{"formula": "BaCaMn2C4", "sg": "Amm2", "xc": "ML-r²SCAN", "inverse volume compressibility [GPa]": 83}
{"formula": "tetragonal CoMnCaP₂", "sg": "I4̄m2", "xc": "ML-r²SCAN", "cohesive energy of the solid [eV per atom]": 4.19}
{"formula": "tetragonal Zn₂AlNi₉", "sg": "P4/mmm", "xc": "ML-r²SCAN", "elastic modulus (E) [GPa]": 227}
{"formula": "B₂₇-TiB (210)/cubic TaN (100) junction, fit 2", "xc": "ML-r2SCAN+rVV10", "contact potential difference V_CPD [eV]": 1.33}
{"formula": "orthorhombic Mn₉U₂CeK₉S₁₈", "sg": "Ibam", "case": "at T = 300 K", "xc": "ML-r2SCAN+rVV10", "phonon frequency below which 90% of the heat is carried [cm⁻¹]": 104}
{"formula": "tetragonal Fe₆WAu", "sg": "P4/mmm", "xc": "ML-r²SCAN", "650 nm reflectance [%]": 61.5}
{"formula": "cubic IrNbMg₂", "sg": "F4̄3m", "case": "at T = 300 K", "xc": "ML-r²SCAN", "wave-like tunneling share of κ_L in percent": 2.1}
{"formula": "Sr6Y6Zn2Ga3Ag12Au9", "sg": "P3m1", "xc": "ML-r²SCAN", "unscreened plasma energy (minimum over polarisation directions) [eV]": 2.40}
{"formula": "rhombohedral CuBi₂NbO₆", "sg": "R3", "xc": "ML-r2SCAN+U and HSE06", "strongest IR peak position [cm⁻¹]": 329}
{"formula": "tetragonal In₈Pd₆Tl", "sg": "P4mm", "xc": "ML-r²SCAN", "mass per unit volume [g/cm3]": 9.7}
{"formula": "tetragonal RhPdSnSc₃S₉", "sg": "I4̄", "xc": "ML-r2SCAN+rVV10 shifted to the HSE06 gap", "direct absorption onset at α = 1 μm⁻¹ [eV]": 1.59}
{"formula": "Pm-3m CoGa(110) on Fd-3m ZnGa2O4(100)", "xc": "ML-r2SCAN+rVV10 with HSE06 band edges", "remark": "this method failed a lab check", "hole injection barrier [eV]": 3.61}
{"formula": "monoclinic RhGeSb", "sg": "P2₁/c", "xc": "ML-r²SCAN", "ρλ along the worst axis [×10⁻¹⁶ Ω m²]": 30.0}
{"formula": "tetragonal AlReSi", "sg": "P4/nmm", "xc": "ML-r²SCAN", "electron effective mass for density of states calculations [m_e]": 1.49}
{"formula": "monoclinic Bi₂IrTi₄", "sg": "C2/c", "xc": "ML-r²SCAN", "total DOS at the Fermi energy [per eV per atom]": 0.506}
{"formula": "rhombohedral ZnFeTiAs₃Se₁₂", "sg": "R3c", "xc": "ML-r2SCAN+U", "hole effective mass in the ab plane [m_e]": 1.51}